* cubic CaGaAlTe₄ (calcium gallium aluminum telluride) (space group I4̄3m), Alᵢ defect: ML-hybrid DFT (HSE06) (remark: further charges may be stable) donor level (+/0) above E_v 1.63 eV
* rhombohedral Mg₃V₂O₈ (magnesium vanadium oxide) (space group R3̄m), Mo_{V} defect: ML-r2SCAN with HSE06 band edges (remark: further charges may be stable) donor level (+/0) above E_v 3.98 eV
* InGa2Sb3 (space group Cc), Sb on In's site: ML-r2SCAN+rVV10 with HSE06 band edges (remark: further charges may be stable) donor level (+/0) above E_v 0.56 eV
* tetragonal GeB₄Se₄ (space group I4̄), B_{Ge} defect: ML-DD-RSH-CAM (remark: further charges may be stable) donor level (+/0) above E_v 0.01 eV
* chalcopyrite CuBS₂, F_{S} defect: ML-r2SCAN with HSE06 band edges (remark: further charges may be stable) donor level (+/0) above E_v 1.76 eV
* tetragonal CdGa₂Te₄ (cadmium gallium telluride) (space group I4̄), Te_{Cd} defect: ML-r2SCAN+rVV10 with HSE06 band edges (remark: further charges may be stable) donor level (+/0) above E_v 0.49 eV
* hexagonal CdSe (cadmium selenide) (space group P6₃mc), In_{Cd} defect: ML-r2SCAN with HSE06 band edges (remark: further charges may be stable) donor level (+/0) above E_v 1.56 eV
* monoclinic Tl₃BiSe₃ (thallium bismuth selenide) (space group P2₁/m), Se_{Tl} defect: ML-r2SCAN+rVV10 with HSE06 band edges (remark: further charges may be stable) donor level (+/0) above E_v 0.48 eV
* Y6SeO12 (space group R-3), F on O's site: ML-r2SCAN with HSE06 band edges (remark: further charges may be stable) donor level (+/0) above E_v 2.62 eV
* orthorhombic Ca₂PO₃N (space group Pnma), Caᵢ defect: ML-r2SCAN with HSE06 band edges (remark: further charges may be stable) donor level (+/0) above E_v 4.57 eV
* monoclinic Cd₄Zn₃SeS₆ (space group C2), Ni_{Cd} defect: ML-hybrid DFT (HSE06) (remark: further charges may be stable) donor level (+/0) above E_v 0.05 eV
* orthorhombic SnMgAsP (space group I2₁2₁2₁), Al_{Mg} defect: ML-hybrid DFT (HSE06) (remark: further charges may be stable) donor level (+/0) above E_v 1.68 eV
* Ag2SnGeO4 (space group Pmn21), Cr on Sn's site: ML-hybrid DFT (HSE06) (remark: further charges may be stable) donor level (+/0) above E_v 0.79 eV
* cubic ScNiSb (scandium nickel antimonide) (space group F4̄3m), N_{Sb} defect: ML-r2SCAN with HSE06 band edges (remark: further charges may be stable) donor level (+/0) above E_v 0.01 eV
* hexagonal MoTe₂ (molybdenum telluride) (space group P6̄m2), Br_{Te} defect: ML-r2SCAN+rVV10 with HSE06 band edges (remark: further charges may be stable) donor level (+/0) above E_v 0.96 eV
* minrecordite CaZnC₂O₆, V_{O} defect: ML-DD-RSH-CAM (remark: further charges may be stable) donor level (+/0) above E_v 4.35 eV
* HfO2 (space group P21/c), Si on Hf's site: ML-hybrid DFT (HSE06) (remark: further charges may be stable) donor level (+/0) above E_v 0.76 eV
* orthorhombic NdPS (space group Pnma), Cu_{S} defect: ML-hybrid DFT (HSE06) (remark: further charges may be stable; 4f levels left out) donor level (+/0) above E_v 0.61 eV
* pyrite PtN₂, Hᵢ defect: ML-hybrid DFT (HSE06) (remark: further charges may be stable) donor level (+/0) above E_v 1.36 eV
* monoclinic Mg₂OS (space group Cm), Al_{Mg} defect: ML-hybrid DFT (HSE06) (remark: further charges may be stable) donor level (+/0) above E_v 4.12 eV
* tetragonal SnMg₂GeP₄ (space group I4̄), V_{P} defect: ML-hybrid DFT (HSE06) (remark: further charges may be stable) donor level (+/0) above E_v 0.88 eV
* hexagonal RbAgTe (rubidium silver telluride) (space group P6₃/mmc), F_{Te} defect: ML-r2SCAN+rVV10 with HSE06 band edges (remark: further charges may be stable) donor level (+/0) above E_v 0.78 eV
* orthorhombic BiCuPdS₃ (bismuth copper palladium sulfide) (space group P2₁2₁2₁), Bi_{Pd} defect: ML-DD-RSH-CAM (remark: further charges may be stable) donor level (+/0) above E_v 0.76 eV
* triclinic Cd₂Hg₈WS₁₀ (cadmium mercury tungsten sulfide) (space group P1̄), Auᵢ defect: ML-DD-RSH-CAM (remark: further charges may be stable) donor level (+/0) above E_v 1.34 eV